Estimated by a model fitted to DFT

Q: What does ML-r2SCAN+rVV10 give for Cs$_{2}$TeBr$_{6}$(111) with an ε-GaSe(0001) overlayer?
A: The separation work is 0.2 J/m^2.

Task: estimate the ML-r2SCAN+rVV10 result for Ca$_{4}$Bi$_{2}$O(001) with a Zr$_{9}$S$_{2}$(001) overlayer (remark: this method failed a lab check: work of separation).
Answer: separation work 1.4 J/m^2

Q: What does ML-r2SCAN+rVV10 give for HfS$_{2}$(0001) with a rhombohedral LaAlO$_{3}$(10$\bar{1}$1) overlayer?
A: The separation work is 0.3 J/m^2.

Task: estimate the ML-r2SCAN+rVV10 result for Im-3m Cr(111) on Pm-3m TaIr3(111).
Answer: separation work 4.3 J/m^2

Q: What does ML-r2SCAN+rVV10 give for an Ir(111)/MgTiO$_{3}$(10$\bar{1}$4) stack (remark: this method failed a lab check: a work of adhesion's change between two substrates)?
A: The ideal work of separation (W$_{sep}$) is 1.2 J/m^2.

Q: What does ML-r2SCAN+rVV10 give for Ti$_{4}$O$_{5}$(101) with an Au(111) overlayer?
A: The separation work is 3.1 J/m^2.

Q: What does ML-r2SCAN+rVV10 give for HoTl(100) with an Y$_{3}$Ge$_{5}$(011) overlayer?
A: The separation work is 2.4 J/m^2.

Task: estimate the ML-r2SCAN+rVV10 result for Li$_{2}$Te(111) with a BiTi$_{8}$O$_{7}$(010) overlayer (remark: this method failed a lab check: work of separation).
Answer: separation work 0.6 J/m^2

Q: What does ML-r2SCAN+rVV10 give for RbHoS$_{2}$(0001) with a DyCl$_{3}$(001) overlayer?
A: The separation work is 0.3 J/m^2.

Task: estimate the ML-r2SCAN+rVV10 result for Pr$_{2}$O$_{2}$S(01$\bar{1}$1) with a NiAl(110) overlayer (remark: this method failed a lab check: work of separation).
Answer: separation work 1 J/m^2

Q: What does ML-r2SCAN+rVV10 give for polar orthorhombic ZrO$_{2}$(110) with a Ti$_{5}$Te$_{4}$(100) overlayer (remark: this method failed a lab check: work of separation)?
A: The separation work is 0.8 J/m^2.

Q: What does ML-r2SCAN+rVV10 give for YCo$_{5}$(0001) with a Ti$_{2}$GaN(0001) overlayer?
A: The separation work is 5.2 J/m^2.